Surrogate-model predictions

When a Re–vacancy defect pair (Re(Sr)–Vac(Ti)) in tetragonal SrTiO3 (space group I4/mcm, tetragonal) is calculated with estimated HSE06, the binding energy of the complex for Re(Sr)^+2 + Vac(Ti)^-4 ⇌ (Re(Sr)-Vac(Ti))^-2 (positive if bound) is 0.74 eV.
We ran estimated HSE06 on a Li–Sc defect pair (Li(Al)–Sc(Al)) in α-Al2O3 (space group R-3c, rhombohedral) and found that its binding energy of the complex for Li(Al)^+2 + Sc(Al)^0 ⇌ (Li(Al)-Sc(Al))^+2 (positive if bound) is 0.29 eV.
We ran ML-HSE06 on a Ta–Li defect pair (Ta(Ga)–Li(i)) in monoclinic Ga2O3 and found that its binding energy of the complex for EF at midgap (positive if bound) is -0.7 eV.
When Si on O's site next to interstitial Ni in alpha-quartz GeO2 (space group P3121) is calculated with ML-HSE06, the binding energy of the complex for Si(O)^0 + Ni(i)^0 ⇌ (Si(O)-Ni(i))^0 (positive if bound) is 1.8 eV.
We ran surrogate HSE06 on a Cl–Zn defect pair (Cl(O)–Zn(Be)) in wurtzite BeO and found that its binding energy of the complex for Cl(O)^+1 + Zn(Be)^+1 ⇌ (Cl(O)-Zn(Be))^+2 (positive if bound) is -0.24 eV.
We ran ML-predicted HSE06 on a Hf–Zn defect pair (Hf(Zr)–Zn(Si)) in tetragonal ZrSiO4 (space group I4_1/amd, tetragonal) and found that its binding energy of the complex for Hf(Zr)^0 + Zn(Si)^0 ⇌ (Hf(Zr)-Zn(Si))^0 (positive if bound) is 0.24 eV.
We ran ML-predicted HSE06 on a Nb–F defect pair (Nb(Ga)–F(i)) in wurtzite GaN and found that its binding energy of the complex for Nb(Ga)^0 + F(i)^-1 ⇌ (Nb(Ga)-F(i))^-1 (positive if bound) is 0.62 eV.
When Mg on Al's site next to Mn on Al's site in wurtzite AlN (space group P63mc) is calculated with ML-estimated HSE06, the binding energy of the complex for Mg(Al)^-1 + Mn(Al)^0 ⇌ (Mg(Al)-Mn(Al))^-1 (positive if bound) is 0.16 eV.
We ran estimated HSE06 on a N–Zn defect pair (N(Si)–Zn(Ge)) in zinc-blende Si0.5Ge0.5 (ordered alloy) and found that its binding energy of the complex for neutral defects (positive if bound) is 1.89 eV.
When a Co–N defect pair (Co(i)–N(i)) in Si-I is calculated with ML-predicted HSE06, the binding energy of the complex for Co(i)^+1 + N(i)^0 ⇌ (Co(i)-N(i))^+1 (positive if bound) is 0.89 eV.
When a Ge–N defect pair (Ge(Hf)–N(O)) in hafnon (HfSiO4) is calculated with estimated HSE06, the binding energy of the complex for Ge(Hf)^0 + N(O)^+2 ⇌ (Ge(Hf)-N(O))^+2 (positive if bound) is 1.32 eV.
When an Al–Li defect pair (Al(Zr)–Li(i)) in monoclinic ZrO2 (space group P2_1/c, monoclinic) is calculated with ML-predicted HSE06, the binding energy of the complex for EF at midgap (positive if bound) is 1 eV.
We ran ML-predicted HSE06 on a Sc–Ti defect pair (Sc(In)–Ti(In)) in cubic In2O3 and found that its binding energy of the complex for EF at midgap (positive if bound) is 0.07 eV.
When an As–B defect pair (As(C)–B(Si)) in 4H-SiC (space group P6_3mc, hexagonal) is calculated with ML-predicted HSE06, the binding energy of the complex for neutral defects (positive if bound) is 4.42 eV.
We ran ML-estimated HSE06 on interstitial Cl next to interstitial Cl in C (space group Fd-3m) and found that its binding energy of the complex for neutral defects (positive if bound) is 2.2 eV.
We ran ML-predicted HSE06 on an Ag–Ca defect pair (Ag(Hf)–Ca(Zr)) in monoclinic ordered Hf0.5Zr0.5O2 (space group Pc, monoclinic) (ordered alloy) and found that its binding energy of the complex for Ag(Hf)^-2 + Ca(Zr)^-2 ⇌ (Ag(Hf)-Ca(Zr))^-4 (positive if bound) is -0.29 eV.
When a Mo–Sc defect pair (Mo(Al)–Sc(Al)) in B3 AlAs is calculated with estimated HSE06, the binding energy of the complex for Mo(Al)^+2 + Sc(Al)^0 ⇌ (Mo(Al)-Sc(Al))^+2 (positive if bound) is 0.05 eV.
When a Si–vacancy defect pair (Si(Ca)–Vac(F)) in fluorite CaF2 is calculated with ML-estimated HSE06, the binding energy of the complex for Si(Ca)^0 + Vac(F)^+1 ⇌ (Si(Ca)-Vac(F))^+1 (positive if bound) is 0.78 eV.
When Cu on Zn's site next to La on Zn's site in wurtzite ZnO (space group P63mc) is calculated with surrogate HSE06, the binding energy of the complex for Cu(Zn)^0 + La(Zn)^+1 ⇌ (Cu(Zn)-La(Zn))^+1 (positive if bound) is 0.16 eV.
We ran surrogate HSE06 on a Be–vacancy defect pair (Be(Ti)–Vac(Ti)) in rutile TiO2 (space group P4_2/mnm, tetragonal) and found that its binding energy of the complex for neutral defects (positive if bound) is 0.87 eV.
We ran ML-estimated HSE06 on a vacancy–Co defect pair (Vac(O)–Co(i)) in orthorhombic Si2N2O (space group Cmc2_1, orthorhombic) and found that its binding energy of the complex for Vac(O)^0 + Co(i)^-1 ⇌ (Vac(O)-Co(i))^-1 (positive if bound) is 2.31 eV.
We ran ML-predicted HSE06 on a B–Ni defect pair (B(Hf)–Ni(i)) in monoclinic HfO2 and found that its binding energy of the complex for B(Hf)^-2 + Ni(i)^-1 ⇌ (B(Hf)-Ni(i))^-3 (positive if bound) is 1.96 eV.
We ran ML-predicted HSE06 on a Sn–vacancy defect pair (Sn(Al)–Vac(O)) in rhombohedral LaAlO3 and found that its binding energy of the complex for EF at the CBM (positive if bound) is 1.05 eV.
We ran estimated HSE06 on a Co interstitial paired with Zn-site B in ZnGaInO4 (space group P2/m) (ordered alloy structure) and found that its binding energy of the complex for B(Zn)^+1 + Co(i)^+2 ⇌ (B(Zn)-Co(i))^+3 (positive if bound) is -0.09 eV.